# Machine-learning estimates for materials that may not exist (not calculations)

| Crystal | Space group | Functional | Bulk modulus B_0 [GPa] |
|---|---|---|---|
| Ti2CoN | Cmcm | ML-DFT-r2SCAN | 199 |
| Tl₂HgO₄ | Fd-3m, #227 | ML-r²SCAN+rVV10 | 124 |
| TcMnW₂ | Fm-3m, #225 | ML-DFT-r2SCAN | 271 |
| LaCuTeP | P21/c | ML-DFT-r2SCAN | 68 |
| HoRu4B4 | I41/acd | ML-DFT-PBEsol | 267 |
| ScBi₂Na₃S₆ | C2/m, #12 | ML-DFT-r2SCAN | 48 |
| RbBa3POTe | I4mm | ML-DFT-r2SCAN | 31 |
| GaIn₇P₈ | F-43m, #216 | ML-DFT-r2SCAN | 70 |